{"formula": "Rb2Pu2NpP4S12", "sg": "C2, No. 5", "xc": "ML-r2SCAN+rVV10", "effective mass of holes [m_e]": 17}
{"formula": "C16H16N2O5S", "sg": "P21, No. 4", "xc": "ML-r2SCAN+rVV10", "effective mass of holes [m_e]": 11}
{"formula": "SrIn4S7", "sg": "Pmn21, No. 31", "xc": "ML-r2SCAN+rVV10", "effective mass of holes [m_e]": 1.9}
{"formula": "Cs2HfO3", "sg": "Cmcm, No. 63", "xc": "ML-r2SCAN", "effective mass of holes [m_e]": 3}
{"formula": "SnAgF6", "sg": "C2/m, No. 12", "xc": "ML-r2SCAN+U", "effective mass of holes [m_e]": 6}
{"formula": "Zn3In6Po2Se4S6", "sg": "P-1, No. 2", "xc": "ML-r2SCAN", "effective mass of holes [m_e]": 1.0}
{"formula": "Cd4SnSBr8", "sg": "I4mm, No. 107", "xc": "ML-r2SCAN+rVV10", "effective mass of holes [m_e]": 1.2}
{"formula": "KScPuCl6", "sg": "P-31c, No. 163", "xc": "ML-r2SCAN+U+rVV10", "effective mass of holes [m_e]": 31}